Estimates, from a fitted model

For each compound: ML-estimated band gap [eV]; ML-estimated total thermal conductivity [W m⁻¹ K⁻¹]
Rb2HgC4As4 3.19 1.64
Ag2TiCu2S4 1.65 0.76
Bi$_{2}$S$_{1.04}$Se$_{1.96}$ 0.40 1.08
K4(ZrS5)3 2.43 1.85
Tl$_{0.03}$Li$_{0.97}$HS 3.92 3.18
Dy$_{0.96}$Sc$_{0.04}$In$_{3}$S$_{6}$ (dysprosium scandium indium sulfide) 1.19 1.10
NdCoTeO 0.89 2.54
Sr$_{3}$MoCl$_{2}$O$_{5}$ 3.85 1.54
CsDy$_{0.97}$Sm$_{0.03}$S$_{2}$ (cesium dysprosium samarium sulfide) 3.61 1.68
Hg$_{0.93}$Zn$_{0.07}$Te (mercury zinc telluride) 0.14 1.07
Tl$_{2}$S$_{3}$Se 1.69 0.61
Zn0.28Cd0.72S 2.66 5.7
SrLu$_{2}$S$_{4}$ (strontium lutetium sulfide) 2.97 2.17
RbTb$_{0.92}$La$_{0.08}$Se$_{2}$ (rubidium terbium lanthanum selenide) 2.93 1.74
Ge$_{3}$Bi$_{2.99}$Sb$_{0.01}$O$_{10.5}$ 3.37 1.78
Ba$_{3}$Ta$_{2}$Zn$_{4}$S$_{12}$ (barium tantalum zinc sulfide) 2.71 0.87
Mg$_{0.71}$Mn$_{0.29}$GeN$_{2}$ (Pna2$_{1}$, #33) 3.15 10.2
YAgO$_{2}$ (yttrium silver oxide) 3.69 6.7
Na$_{2}$Mn(GeTe$_{3}$)$_{2}$ (I4/mcm, #140) 0.90 0.67
Hf$_{0.85}$Zr$_{0.15}$S$_{3}$ (hafnium zirconium sulfide) (P2$_{1}$/m, #11) 2.04 3.87
YAl$_{4}$As$_{3}$O$_{15}$ 5.67 3.93
Cs$_{6}$K$_{3}$InSb$_{4}$ (cesium potassium indium antimonide) 0.86 0.412
SrMn$_{1.1993}$Zn$_{0.5907}$Se$_{3}$ (strontium manganese zinc selenide) 2.19 1.15
Be$_{0.25}$Zn$_{0.75}$O (beryllium zinc oxide) (P6$_{3}$mc, #186) 4.09 16.9
Mg0.42Zn0.58S 4.16 5.2
Ce2ZnS4 2.31 1.56
Ga$_{0.2}$In$_{0.8}$P (gallium indium phosphide) (P6$_{3}$mc, #186) 1.64 11.9
NaNdSe$_{2}$ (sodium neodymium selenide) 2.84 2.41
Bi2S2.7V0.3 0.53 0.68
Li$_{0.1}$Zn$_{0.74}$Si$_{1.26}$Ga$_{0.9}$N$_{3}$ 4.45 12.6
KLaSnS$_{4}$ (potassium lanthanum tin sulfide) 2.73 1.07
Ga$_{1.99}$Sn$_{0.01}$O$_{3}$ (gallium tin oxide) 4.94 12.7